compound  symmetry  theory  result
C12H24Cl2N4NiO18Ca2  P-1, no. 2  ML-r²SCAN+U+rVV10  distance to the next conduction band of its spin 0.09 eV
LiNiVO4  P4322  ML-r²SCAN+U  predicted gap slope with log volume 1.26 eV
Hf3Se3P4  I-43d, no. 220  ML-r2SCAN  hydrostatic bulk modulus 101 GPa
Sr2BeBOF7  P1, no. 1  ML-r2SCAN  gap slope with pressure 100 meV/GPa